tetragonal AlMoPtSc$_2$ (P4/mmm, No. 123)
functional: ML-r²SCAN
imaginary part of the dielectric function at 633 nm: 21.1

Ba4BiSe2 (I41/amd)
functional: ML-r2SCAN+rVV10
imaginary part of the dielectric function at 633 nm: 2.1

HfSc7Mn7Al (I41/amd)
functional: ML-r²SCAN
imaginary part of the dielectric function at 633 nm: 14.9

NaCaSc13ZnCo6Ag (I4mm)
functional: ML-r²SCAN
imaginary part of the dielectric function at 633 nm: 16.3

monoclinic Au$_2$Ba$_4$Zn (Cm, No. 8)
functional: ML-r²SCAN
imaginary part of the dielectric function at 633 nm: 8.6

orthorhombic Ge$_2$Hf$_3$In$_4$Si$_2$ (Immm, No. 71)
functional: ML-r²SCAN
imaginary part of the dielectric function at 633 nm: 28.3

tetragonal Ga$_6$Mg$_3$Ni$_4$Si$_7$ (P4mm, No. 99)
functional: ML-r²SCAN
imaginary part of the dielectric function at 633 nm: 25.7

orthorhombic AlHf$_3$Ni$_2$PdV$_2$ (Amm2, No. 38)
functional: ML-r²SCAN
imaginary part of the dielectric function at 633 nm: 25.0

monoclinic SSnTe (P2$_1$/m, No. 11)
functional: ML-r2SCAN+rVV10
imaginary part of the dielectric function at 633 nm: 15.4

monoclinic Ge$_2$In$_2$MgPd$_3$Pt (Cc, No. 9)
functional: ML-r²SCAN
imaginary part of the dielectric function at 633 nm: 17.4

trigonal Al$_2$AuGa$_2$Sc (P-3m1, No. 164)
functional: ML-r²SCAN
imaginary part of the dielectric function at 633 nm: 30.2

monoclinic O$_3$Pd$_2$Zn$_4$ (C2/m, No. 12)
functional: ML-r²SCAN
imaginary part of the dielectric function at 633 nm: 7.8